crystal, space group, case, method, result
TaV2, Fd-3m, (311) surface, ML-RPBE, E_ads(O) from RPBE -3.00 eV
Ir(110), Im3̄m, -, ML-r²SCAN, DFT-r2SCAN OOH adsorption energy 3.22 eV
In₂GeTe(110), I4̄2d, -, ML-RPBE, energy of adsorption of OH (GGA-RPBE) 0.12 eV
ScMnRu₂(110), Fm3̄m, -, ML-RPBE, energy of adsorption of OH (GGA-RPBE) -1.10 eV
BaCa₂Pt(010), Cmcm, -, ML-r²SCAN, r2SCAN-calculated hydrogen adsorption energy ΔE_H -0.66 eV
ZnHg₄Te₅(102̄), P2₁, -, an ML model of the study of adsorption in HSE06 (starting from r2SCAN+rVV10's structures), E_ads of CO (HSE06) -0.11 eV
Ta₂Nb₃Mo₂(107), I4/mmm, -, ML-r²SCAN, DFT-r2SCAN CO adsorption energy -2.84 eV
ZrTi₁₀MnIn(101), P4/mmm, -, ML-RPBE, energy of adsorption of OH (GGA-RPBE) -2.08 eV